Estimates, from a fitted model

For each compound: ML-estimated lattice part of the thermal conductivity [W/mK]; ML-estimated enthalpy of formation [eV/at.]
CaRbSb, 1.4 -0.9
YbMg2As2, 4.0 -1.1
OsSbZr, 6.6 -0.59
PS3Sc, 2.6 -1.2
La4Sb2Ge, 1.7 -1.1
ErNiAu0.94Pd0.06, 2.8 -0.63
AsEuLi, 2.4 -1.2
Pd0.99Rh0.01Sb2, 3.7 -0.40
Ga2Sb6Sr5, 1.0 -0.9
Mn0.1Ce0.9, 1.8 -0.09
Ce0.5733Sm0.3367Fe4Sb11.97, 1.2 -0.22
BiGeTe3, 0.73 -0.18
Li0.01Bi1.9Sb0.1Te2Se, 0.8 -0.21
HgYb2Se4, 1.2 -1.4
AlAs3Ba3Se9, 0.60 -1.1
Y0.9Sm0.1MnS3, 2.0 -1.7
NdP0.97Si0.03, 8 -1.7
Cu0.55Ag0.45InTe2, 2.0 -0.31
PbBi1.55Sb0.45Te4, 0.76 -0.22
PPtTa, 9 -0.75
Ag0.95AlCd0.05Se2, 0.64 -0.73
Yb0.5Sm0.5Bi, 2.5 -1.0
RuTeIn6 (Im-3), 1.0 -0.21
Be2Sb2Sr, 7.3 -0.46